Machine-learning estimates for materials that may not exist:

tetragonal Ge1 Li2 S4 Zn1 (I-42m, #121), magnesium incorporated on the lithium sublattice, in the growth that favours it most | ML-r2SCAN with HSE06 band edges (remark: further charges may be stable) | formation energy with the Fermi level at midgap: 0.22 eV